Machine-learning estimates for materials that may not exist (not calculations)

ML-r2SCAN+rVV10 with HSE06 band edges run on cubic NbRuSb(110) grown on cubic AlAs(110) finished: Ev(NbRuSb) - Ev(AlAs) = 0.72 eV
ML-r2SCAN run on SiTe₈Se₇O₃₂ (P1, no. 1) finished: ion-clamped dielectric constant = 4.18